According to ML-r2SCAN+rVV10 with HSE06 band edges, Ni(111) bonded to BeAl2O4(100) (olivine structure) has an electron barrier of 5.25 eV.
At the ML-r2SCAN+rVV10 level, BaSbAuLa2 (space group Cmme) shows an energy of formation of -0.97 eV per atom.
According to ML-r2SCANh, VGa17Al18P36 (space group Pm) has an estimated band gap of 1.65 eV.
At the ML-DFT (r2SCAN) level, amorphous SiO2/HfO2 with an oxide layer of 50% Ca and 50% Ta, at 10.9×10¹⁴ cations/cm² (remark: a learned potential made the glass; this method failed a lab check; the HfO2 is largely crystalline) shows a threshold shift of -0.472 V.
At the ML-DFT (r2SCAN) level, Cr3S(010) surface (space group Cmcm) shows a work function of 4.22 eV.
At the ML-r2SCANh level, Na2TiV2O6 (space group C2/m) shows an electronic permittivity of 4.28.
According to ML-HSE06 + spin-orbit coupling, In0.3125Ga0.6875As/In0.125Al0.875As0.8125P0.1875 on GaAs(001) (remark: this method failed a lab check) has a hole barrier from the first layer into the second of 0.66 eV.
According to ML-r2SCAN+rVV10 with HSE06 band edges, Ta(110) bonded to KMgF3(110) (cubic perovskite structure) has an electron barrier of 2.87 eV.
At the ML-HSE06 with spin-orbit coupling where it matters, averaged at 300 K, over all directions level, ordered Na0.5Li0.5BiSe2 (space group R3m) (carriers: holes) shows a mean hole mass in HSE06 of 0.75 mₑ.
According to ML-DFT (r2SCAN), Ca3Zn2Si2 (space group C2/m) has a bulk modulus of 48.3 GPa.
At the ML-DFT (r2SCAN) level, YGe3N3 (space group P-1) shows a static permittivity of 19.2.
According to ML-DFT (r2SCAN), YGa3S6 (space group R-3) has an electronic permittivity of 6.88.
According to ML-DFT (r2SCAN), Mg6Sc6Al3Cu10 (space group P21) has a plasma frequency of 2.62 eV.
At the ML-r2SCAN with HSE06 band edges level, La on Y's site in YNbO4 (space group C2/c) (in the growth that favours it most) (remark: further charges may be stable) shows a formation energy with Fermi level in mid gap of 0.37 eV.
According to ML-r2SCAN+rVV10 with HSE06 band edges, the P4/nmm LaCuOSe(100)/P-62m CaAgAs(0001) interface, coincidence cell 2 has a valence offset (film less substrate) of -1.64 eV.
At the ML-HSE06 + spin-orbit coupling level, InAs/In0.0625Al0.875Ga0.0625As grown on In0.375Al0.625As(110) (remark: this method failed a lab check) shows a hole barrier from the first layer into the second of 0.64 eV.
At the ML-DFT (r2SCAN) level, GaAs(110) contacted by Rh2Zr shows an interface energy of 0.58 J/m².
At the ML-DFT (r2SCAN) level, SnRhAl12 (space group Amm2) shows a resistivity at 300 K of 19.9 μΩ cm.
According to ML-r2SCAN with HSE06 band edges, Si(001) contacted by Hf2Pd, with P segregated at the interface (remark: this method failed a lab check) has an electron barrier of 0.30 eV.
At the ML-r2SCAN+rVV10 with HSE06 band edges level, Fd-3m ScNi2(100) on P-3m1 Er2O2Se(0001) (remark: this method failed a lab check; 4f levels left out) shows an electron barrier of 0.99 eV.
According to ML-r2SCAN+D3, amorphous As46Se54 (at.%) (remark: a learned potential made the glass) has a formation energy of -0.01 eV/atom.
At the ML-DFT (PBEsol) level, W3Ir(310) surface (space group Pm-3n) shows a surface energy of 3.46 J/m².
According to ML-r2SCAN+rVV10, La3NbTe6SeS4 (space group I41/amd) has an estimated band gap of 0.00 eV.
According to ML-DFT (r2SCAN), Ba2Rh3Sn5 (space group Ibam) has a plasma frequency of 2.46 eV.